Approximate values from a learned model for real and hypothetical materials (not first-principles results).

non-crystalline Zr0.62Nb0.33Si0.05O2.17 / ML-r2SCAN+rVV10 (remark: a learned potential made the glass) / formation energy E_f -3.33 eV per atom